Estimated by a model fitted to DFT

Task: estimate the estimated r²SCAN+rVV10 result for CoGe2(110) deposited on PtGe2(010).
Answer: ideal work of separation 2.38 J/m^2

Q: What does estimated r²SCAN+rVV10 give for TiSe2(0001) deposited on MgSiAs2(001) (remark: this method failed a lab check: work of separation)?
A: The ideal work of separation is 0.46 J/m^2.

Q: What does estimated r²SCAN+rVV10 give for NbSe3(10-1) deposited on BaS3(101) (remark: this method failed a lab check: work of separation)?
A: The ideal work of separation is 0.37 J/m^2.

Q: What does estimated r²SCAN+rVV10 give for TiSi(001) deposited on Zr2Se(010)?
A: The ideal work of separation is 3.04 J/m^2.

Q: What does estimated r²SCAN+rVV10 give for Cmcm ScSi(010) on Cmcm ZrTe5(010)?
A: The ideal work of separation is 1.06 J/m^2.

Task: estimate the estimated r²SCAN+rVV10 result for Bi2Te2S(0001) deposited on MgBr2(0001).
Answer: ideal work of separation 0.18 J/m^2

Task: estimate the estimated r²SCAN+rVV10 result for Na(110) deposited on Cd(10-10).
Answer: ideal work of separation 0.85 J/m^2

Q: What does estimated r²SCAN+rVV10 give for CoSi(110) deposited on TaSe3(001)?
A: The ideal work of separation is 0.83 J/m^2.

Q: What does estimated r²SCAN+rVV10 give for Fd-3m LiZn(110) on P63/mmc BN(0001) (remark: this method failed a lab check: work of separation)?
A: The ideal work of separation is 0.32 J/m^2.

Task: estimate the estimated r²SCAN+rVV10 result for Au(111) on a TiAl-terminated antiperovskite-type Ti3AlC(111) substrate (remark: this method has passed no lab check, and failed one on pairs that react).
Answer: ideal work of separation 3.47 J/m^2

Task: estimate the estimated r²SCAN+rVV10 result for CuAu3(111) deposited on Hf(0001).
Answer: ideal work of separation 3.98 J/m^2

Q: What does estimated r²SCAN+rVV10 give for Nb3Si(110) deposited on Au(110)?
A: The ideal work of separation is 3.78 J/m^2.

Q: What does estimated r²SCAN+rVV10 give for bcc W(100) deposited on Zr2Si(001)?
A: The ideal work of separation is 5.22 J/m^2.

Task: estimate the estimated r²SCAN+rVV10 result for TiAl(101) on a rock salt-type KCl(001) substrate (remark: this method failed a lab check: a work of adhesion's change between two substrates).
Answer: ideal work of separation 0.4 J/m^2

Q: What does estimated r²SCAN+rVV10 give for LaSn3(111) deposited on Na2S(111) (remark: this method failed a lab check: work of separation)?
A: The ideal work of separation is 0.33 J/m^2.

Q: What does estimated r²SCAN+rVV10 give for Pm-3n Mo3Ge(111) on Fd-3m Bi2Ru2O7(111)?
A: The ideal work of separation is 3.44 J/m^2.

Q: What does estimated r²SCAN+rVV10 give for hexagonal NbN(10-12) deposited on Ni2Ge(101)?
A: The ideal work of separation is 3.89 J/m^2.

Task: estimate the estimated r²SCAN+rVV10 result for P63/mmc MnSb(10-10) on Imm2 Cu2GeTe3(010).
Answer: ideal work of separation 1.15 J/m^2

Task: estimate the estimated r²SCAN+rVV10 result for Fm-3m Ir2P(111) on Pm-3n Mo3Si(111).
Answer: ideal work of separation 5.09 J/m^2

Q: What does estimated r²SCAN+rVV10 give for Zr5Te6(10-10) deposited on W2C(101)?
A: The ideal work of separation is 2.78 J/m^2.

Task: estimate the estimated r²SCAN+rVV10 result for Co2MnGa(110) deposited on IrGe4(10-11).
Answer: ideal work of separation 2.73 J/m^2

Q: What does estimated r²SCAN+rVV10 give for VNi3(001) deposited on c-BN(100) (remark: this method failed a lab check: work of separation)?
A: The ideal work of separation is 4.33 J/m^2.

Q: What does estimated r²SCAN+rVV10 give for LuS(100) deposited on Hf2Te(001)?
A: The ideal work of separation is 1.23 J/m^2.

Task: estimate the estimated r²SCAN+rVV10 result for Y3Ge5(001) deposited on B13C2(01-15).
Answer: ideal work of separation 2.68 J/m^2

Task: estimate the estimated r²SCAN+rVV10 result for Zn(0001) on a N-terminated ε-Fe2N-type Ta2N(11−21) substrate (remark: this method has passed no lab check, and failed one on pairs that react).
Answer: ideal work of separation 1.36 J/m^2

Q: What does estimated r²SCAN+rVV10 give for Gd2BiO2(001) deposited on LiPd(10-10)?
A: The ideal work of separation is 2.59 J/m^2.

Q: What does estimated r²SCAN+rVV10 give for CoGa(110) deposited on PtSb(10-10)?
A: The ideal work of separation is 1.82 J/m^2.

Task: estimate the estimated r²SCAN+rVV10 result for Ru(0001) on Mo2B(101) (CuAl2 structure) (remark: this method has passed no lab check, and failed one on pairs that react).
Answer: ideal work of separation 5.1 J/m^2

Task: estimate the estimated r²SCAN+rVV10 result for I4/mcm Ta5Ge3(110) on C2/m Nb2Se(001).
Answer: ideal work of separation 2.51 J/m^2

Task: estimate the estimated r²SCAN+rVV10 result for Pm-3m SrTl(100) on P-3m1 Ba3MgNb2O9(01-11) (remark: this method failed a lab check: work of separation).
Answer: ideal work of separation 2.37 J/m^2

Task: estimate the estimated r²SCAN+rVV10 result for P42/mnm MgTa2O6(100) on Fm-3m PbS(100).
Answer: ideal work of separation 0.35 J/m^2

Task: estimate the estimated r²SCAN+rVV10 result for Pd3S(001) deposited on Nb3Te4(10-10).
Answer: ideal work of separation 1.9 J/m^2